Rough figures, taken from calculations and perturbed at random.

Turning to Pca21 PtGeSe(010) on C2/m Ga2O3(100), the approximate r²SCAN+rVV10 with HSE06 band edges valence offset (film less substrate) amounts to about 2.5 eV.
The approximate r²SCAN+rVV10 with HSE06 band edges value of the valence offset (film less substrate) for the Li2CeN2(0001) (P-3m1)/BP(111)B (F-43m) heterointerface is -1.6 eV.
With exchange and correlation described by approximate r²SCAN+rVV10 with HSE06 band edges, the valence offset (film less substrate) for the CaGa4O7(20-1) (C2/c)/WSe2(0001) (P6_3/mmc) heterointerface is about -2.18 eV.
Based on approximate r²SCAN+rVV10 with HSE06 band edges, the valence offset (film less substrate) for the LaN(100) (Fm-3m)/AgTcO4(001) (I4_1/a) heterointerface is estimated at about 1.78 eV.
Evaluating the valence offset (film less substrate) for the DyCl3(001) (Cmcm)/BaTiO3(100) (Amm2) heterointerface (remark: 4f levels left out) with approximate r²SCAN+rVV10 with HSE06 band edges gives about -1.79 eV.
In the approximate r²SCAN+rVV10 with HSE06 band edges description of the MgSiAs2(110) (I-42d)/Nd2S3(100) (Pnma) heterointerface (remark: 4f levels left out), the valence offset (film less substrate) is about 0.84 eV.
What does approximate r²SCAN+rVV10 with HSE06 band edges give for the valence offset (film less substrate) of the CdSe(10-10) (P6_3mc)/MgV2O6(10-1) (C2/m) heterointerface? about 2.52 eV.
The approximate r²SCAN+rVV10 with HSE06 band edges prediction for the valence offset (film less substrate) of the ZrO2(100) (Pca2_1)/SrSe(100) (Fm-3m) heterointerface is about -3.19 eV.
As for the BiAlO3(11-20) (R3c)/Ga2AsP(112) (P-4m2) [zincblende (110)] heterointerface, the valence offset (film less substrate) with approximate r²SCAN+rVV10 with HSE06 band edges comes out at about -1.84 eV.
According to approximate r²SCAN+rVV10 with HSE06 band edges, the valence offset (film less substrate) for the InBO3(10-14) (R-3c)/C(100) (Fd-3m) heterointerface equals -2.2 eV.
In approximate r²SCAN+rVV10 with HSE06 band edges, the valence offset (film less substrate) associated with the Li2PdO2(001) (Immm)/LaN(100) (Fm-3m) heterointerface is -2.1 eV.
Question: For R-3m Bi2Te3(0001) on Cmc21 Ge2ON2(110), what is the valence offset (film less substrate) in approximate r²SCAN+rVV10 with HSE06 band edges? Answer: 1.39 eV.
With exchange and correlation described by approximate r²SCAN+rVV10 with HSE06 band edges, the valence offset (film less substrate) for the PbSe(110) (Fm-3m)/GaP(110) (F-43m) heterointerface is about 0.02 eV.
If approximate r²SCAN+rVV10 with HSE06 band edges is used for Fd-3m Ca2Ta2O7(110) on Pm-3m CsAu(110), the resulting valence offset (film less substrate) is -1.28 eV.
The value we adopt for the approximate r²SCAN+rVV10 with HSE06 band edges valence offset (film less substrate) of P63cm YInO3(10-10) on C2/c Lu2SiO5(10-1) is about 0.3 eV.
The approximate r²SCAN+rVV10 with HSE06 band edges functional places the valence offset (film less substrate) for the CdCl2(0001) (R-3m)/CaMoO4(112) (I4_1/a) heterointerface at 0.36 eV.
Evaluating the valence offset (film less substrate) for the Si3Ge(210) (P-4m2) [diamond structure (310)]/GeO2(100) (P4_2/mnm) heterointerface with approximate r²SCAN+rVV10 with HSE06 band edges gives 3.3 eV.
